compound & space group & method & plasma frequency [eV] \\
\hline
ZrW4Ni & P4/mmm & ML-r2SCAN meta-GGA & 4.60 \\
Zn8B24Mo21Au3 & P-62m & ML-r2SCAN meta-GGA & 2.63 \\
Mg$_{6}$Pt$_{2}$Cu & P-3m1, trigonal & ML-r2SCAN meta-GGA & 6.45 \\
Sn$_{3}$SbAs$_{4}$ & Cmmm, orthorhombic & ML-r2SCAN meta-GGA & 7.62 \\